Surrogate-model predictions

| Formula | Method | Remark | Result |
|---|---|---|---|
| orthorhombic P2O5(100) on top of SiO2(100) [I-42d] | estimated r²SCAN+rVV10 | - | separation work 1.2 J m⁻² |
| tetragonal NbAs(001) on top of trigonal Co2AlSi2(11-20) | estimated r²SCAN+rVV10 | - | separation work 4.2 J m⁻² |
| Pmmn TaNi3(100) on R-3m Bi2Te2Se(0001) | estimated r²SCAN+rVV10 | this method failed a lab check: work of separation | separation work 1.4 J m⁻² |
| rhombohedral perovskite PrAlO3(01-12) on top of tetragonal Sr2ZnN2(001) | estimated r²SCAN+rVV10 | - | separation work 1.4 J m⁻² |
| full-Heusler Co2FeAl(111) on top of cubic RuGe(100) | estimated r²SCAN+rVV10 | this method failed a lab check: work of separation | separation work 3.7 J m⁻² |
| Aem2 Bi2TeO5(100) on I4mm BaSrTi2O6(110) [perovskite (100)] | estimated r²SCAN+rVV10 | - | separation work 1.2 J m⁻² |
| orthorhombic Ru4Si3(001) on top of cubic YB12(100) | estimated r²SCAN+rVV10 | - | separation work 3.9 J m⁻² |
| V-terminated V3Si(111)/Mo(110) interface | estimated r²SCAN+rVV10 | this method has passed no lab check, and failed one on pairs that react | ideal work of separation (W_sep) 4.8 J m⁻² |
| W5Si3-type V5Si3(101) on top of cubic RuAl(100) | estimated r²SCAN+rVV10 | - | separation work 5.7 J m⁻² |
| anti-ThCr2Si2-type Gd2BiO2(001) on top of tetragonal ZnF2(100) | estimated r²SCAN+rVV10 | this method failed a lab check: work of separation | separation work 2.4 J m⁻² |
| P4/mmm FePt(001) on Fm-3m Co2MnAl(111) | estimated r²SCAN+rVV10 | - | separation work 5.4 J m⁻² |
| Pm-3m Ti3InN(100) on I4/m Nb5Te4(110) | estimated r²SCAN+rVV10 | - | separation work 1.6 J m⁻² |
| tetragonal NbP(001) on top of trigonal Nd2O2Se(0001) | estimated r²SCAN+rVV10 | this method failed a lab check: work of separation | separation work 2.1 J m⁻² |
| cubic AgBr(111) on top of hexagonal GaS(0001) | estimated r²SCAN+rVV10 | - | separation work 0.3 J m⁻² |
| hexagonal close-packed Lu(0001) on top of hexagonal AlB2(10-11) | estimated r²SCAN+rVV10 | - | separation work 3.3 J m⁻² |
| monoclinic TaON(11-1) on top of cubic RbCl(100) | estimated r²SCAN+rVV10 | - | separation work 0.5 J m⁻² |
| L12 Ni3Si(100) on top of face-centered cubic Pt(100) | estimated r²SCAN+rVV10 | - | separation work 4.9 J m⁻² |
| NbN(110)/TiAl(101) interface | estimated r²SCAN+rVV10 | this method has passed no lab check, and failed one on pairs that react | ideal work of separation (W_sep) 3.6 J m⁻² |
| TiSi2(111) [Fddd] on top of cubic V3Ge(100) | estimated r²SCAN+rVV10 | - | separation work 3.9 J m⁻² |
| orthorhombic Zn2SnO4(101) [spinel (111)] on top of cubic HfO2(111) | estimated r²SCAN+rVV10 | - | separation work 0.9 J m⁻² |
| trigonal Co2AlSi2(11-20) on top of half-Heusler YPtSb(100) | estimated r²SCAN+rVV10 | this method failed a lab check: work of separation | separation work 2 J m⁻² |
| Pm-3m SrHg(100) on P4/nmm LaOF(001) | estimated r²SCAN+rVV10 | this method failed a lab check: work of separation | separation work 1.1 J m⁻² |
| rhombohedral Pd20Te7(01-12) on top of hexagonal Be(10-11) | estimated r²SCAN+rVV10 | - | separation work 2.9 J m⁻² |
| cubic MgAg(111) on top of cubic Ge(111) | estimated r²SCAN+rVV10 | this method failed a lab check: work of separation | separation work 1.8 J m⁻² |